Learned estimates of DFT results for possibly hypothetical materials (not first-principles results)

formula; symmetry; case; theory; remark; result
orthorhombic V2Pd5Pt; Pbam; paired Pt-on-V and V-on-Pt antisites, charge: 0; ML-DFT (r2SCAN); -; energy to exchange two nearby atoms 0.33 eV
Sb(01-15) (R-3m) deposited on NbFeSb(110) (F-43m); -; -; ML-r2SCAN+rVV10 with HSE06 band edges; this method failed a lab check; electron barrier 0.51 eV
triclinic Ti(SeO4)(OH)2; P1; -; ML-DFT (r2SCAN); -; electronic permittivity 3.50
tetragonal Cs5Se2Br; I4/mcm; -; ML-r2SCAN and r2SCAN+rVV10; -; electronic permittivity 3.46
Mn in the Mo matrix (T = 450 K); -; -; ML-DFT (r2SCAN); -; free energy of segregation to grain boundaries -0.42 eV
triclinic SrCaSnSb2; P1; T = 300 K; ML-r2SCAN+rVV10; -; isotopically pure lattice thermal conductivity 1.00 W/(m K)
orthorhombic Cu2S; Cmcm; vacancy-mediated S self-diffusion, path: the easiest; ML-r2SCAN on a learned potential's paths; -; migration barrier 0.73 eV
amorphous indium-germanium-arsenic-tellurium (49 at.% In, 14 at.% Ge, 4 at.% As and 33 at.% Te); -; -; ML-r2SCAN with HSE06's shift; "a learned potential made the glass; this method failed a lab check"; predicted Tauc gap 0.29 eV
LiPd(0001) (P-6m2) deposited on CaO2(001) (I4/mmm); -; -; ML-r2SCAN+rVV10 with HSE06 band edges; this method failed a lab check; electron barrier 2.47 eV
hexagonal IrZn2Sb; P63cm; (11-20) facet; ML-DFT (r2SCAN); -; work function 4.50 eV
trigonal ZnZrN2; P3m1; N-site O; ML-hybrid DFT (HSE06); further charges may be stable; transition level above valence band (+1/0) 3.04 eV
junction between AlAs1−xPx (x = 0.9375) and Al0.875Ga0.125As0.8125P0.1875, strained to Ge (110); -; -; ML-HSE06 + spin-orbit coupling; this method failed a lab check; hole barrier from the first layer into the second -0.34 eV
tetragonal La2Sc3NO4; P4mm; -; ML-DFT (r2SCAN); -; phonon-limited resistivity at 300 K 36.3 μΩ cm
monoclinic CuInMo2S8; C2/c; (010) facet; an ML model of the study of adsorption in HSE06 (starting from r2SCAN's structures); -; adsorption energy of H by HSE06 -0.02 eV
Pt(111)/Ti5Si3(10−10); -; -; ML-r2SCAN+rVV10; this method failed a lab check; work of separation 5.29 J/m²
monoclinic Li2Sc2ZrSe6; C2/m; -; ML-DFT (r2SCAN); -; electron effective mass 0.66 electron masses